Estimates, from a fitted model

# ML-estimated enthalpy of formation ΔH_f [eV/atom]; ML-estimated volume modulus [GPa]; ML-estimated volume per atom [Å³]; ML-estimated shear modulus [GPa]; ML-estimated Debye characteristic temperature [K]
ClFeHO = -1.24, 41, 13.5, 21.0, 316
Pd₀.₇Au₀.₃Rh = 0.05, 210, 14.6, 76, 321
EuH₃ (#165) = -0.55, 40, 11.5, 28.7, 333
Ni₄Y₃ = -0.44, 90, 18.2, 29.0, 269
Zn₀.₈₁Sr₀.₁₉S = -1.27, 63, 21, 29.3, 314
InPd₂Ti = -0.57, 140, 16.3, 36.5, 238
Ni₃O₁₁Te₄ = -1.20, 62, 13.4, 40.3, 348
CuMgSi₂ = -0.12, 90, 16.0, 51, 480
Ba3BiS3F3 = -2.67, 47, 24, 25.5, 239
H4NO4F = -0.55, 14, 9.5, 7.3, 291
W₂.₅₆Pt₀.₄₄ (#71) = -0.01, 330, 15.6, 146, 345
Li₆Mg₁₀S₈Se₅ = -1.56, 49, 20, 27.9, 372
Pb₃Sn₅ = -0.02, 45, 30, 15.4, 145
Au₁₇Ba₂ = -0.25, 110, 19.6, 24.8, 155
CdSn = -0.01, 46, 25, 8.7, 132
Pd₃W = -0.07, 230, 14.6, 98, 337
CoBrO = -0.91, 32, 17.7, 18.9, 220
ClH₂LiO₅Pd₂ = -0.76, 38, 12.1, 17.4, 279
BaFIZn = -2.31, 33, 27, 16.7, 188
Ba₂F₈Si = -3.97, 52, 14.8, 23.6, 295
AlCo₂Ge = -0.43, 190, 11.8, 84, 460
F₃OTa = -3.27, 58, 13.2, 45.1, 323
Li2C2O5 = -1.88, 42, 9.7, 28.2, 522
NiRh₅ = 0.00, 250, 13.4, 124, 455